Predictions of a model fitted to DFT for known or invented materials (not first-principles results).

Crystal  Space group  System  Functional  Remark  Result
Ta2Pt3Se8  Pbam  Ti at the Ta position, Δμ at the growth limit of lowest defect ΔHf  ML-r2SCAN with HSE06 band edges  further charges may be stable  formation energy with Fermi level in mid gap 0.37 eV
SrMg3Ti4O12  Pm  -  ML-r²SCAN  -  hole mass 2.64 m_e
crystalline V3HfN4 on a-SiO2  -  -  ML-r²SCAN  a learned potential made the glass  unrelaxed work of separation 0.86 J/m²
rhombohedral InSe(0001) on top of V2GaC(0001)  -  -  ML-r2SCAN+rVV10  this method failed a lab check  work of separation 2.21 J/m²
CaMg(AsO4)F  C2/c  C on O's site  ML-HSE  further charges may be stable  transition level above valence band (0/-1) 4.31 eV
ScCuIn  P-62m  -  ML-r²SCAN  -  bulk modulus 95 GPa
K2Pd3Se4  Fmmm  -  ML-r²SCAN  -  mean lattice thermal conductivity with one isotope of each element at 300 K by the Boltzmann equation in r2SCAN 1.18 W/(m K)
amorphous Ta69Fe31 oxide  -  -  ML-r2SCAN with HSE06's shift  a learned potential made the glass; this method failed a lab check  estimated Tauc gap 4.40 eV
HfZr2TiO8  P-1  (-221) surface  ML-r²SCAN  -  ionization energy 7.22 eV
TlHf2IrO6  R-3  (01-12) surface  ML-r²SCAN  -  surface energy 0.85 J/m²
Sn3Rh3Al4  P4/m  (210) surface  ML-r²SCAN  -  work function 4.37 eV
amorphous Ni–Cr–Si–B (75 at.% Ni, 7 at.% Cr, 5 at.% Si and 13 at.% B)  -  -  ML-r²SCAN  a learned potential made the glass  formation energy -0.05 eV/atom
La2Hf2O5Se2  I4/mmm  -  ML-r²SCAN  -  hole mass 0.73 m_e
RaPb2(CO3)2F2  R-3m  -  ML-r2SCAN+rVV10  -  formation energy -2.17 eV per atom
La2Pd4GaSi3  P-4m2  (112) surface  ML-RPBE  -  adsorption energy of H by RPBE -0.28 eV
RuO2/β-Ga2O3(-201) metal-semiconductor junction  -  -  ML-r²SCAN  -  interface energy 1.43 J/m²
YPt3/InAlAs2(001) metal-semiconductor junction  -  -  ML-r²SCAN  -  interface energy 0.26 J/m²
α-FeSi2/AlN(000-1) metal-semiconductor junction  -  -  ML-r²SCAN  -  interface energy 1.70 J/m²
Ru2SeO7  Pmn2_1  -  ML-r2SCAN+D4  -  static dielectric constant 18.9
La2NiZrS5  Cmc21  -  ML-r²SCAN  -  shear modulus 42.1 GPa
CoPt(101) on top of Na2S(110)  -  -  ML-r2SCAN+rVV10  this method failed a lab check  work of separation 1.13 J/m²
GaSb/AlP on InAs(001)  -  -  ML-HSE06+SOC  this method failed a lab check  hole barrier from the first layer into the second 1.06 eV
a-Hf0.8Ba0.2O1.8–Ge interface  -  -  ML-r2SCAN with hybrid band edges  a learned potential made the glass; this method failed a lab check  electron barrier 2.80 eV
Ag2BiSbS4  Imma  -  ML-r2SCANh  without LO-TO splitting  highest zone-center phonon 251 cm⁻¹